Values estimated by a neural network for materials that may not exist (not calculations)

hexagonal AgCoO₂(0001) on a hexagonal MoTe₂(0001) substrate by ML-r2SCAN+rVV10 with HSE06 band edges -> VBO (AgCoO₂ relative to MoTe₂) -0.32 eV
lithium bismuth oxide (LiBiO₂) [No. 43] by ML-hybrid DFT (HSE06) -> estimated band gap 2.11 eV
VIr2Te6 [C2/m] by ML-r2SCAN+rVV10 -> Drude plasma frequency 1.70 eV
hexagonal Lu(0001) on top of rhombohedral Bi₂Te₃(0001) by ML-r2SCAN+rVV10 with HSE06 band edges (remark: this method failed a lab check) -> electron injection barrier -0.60 eV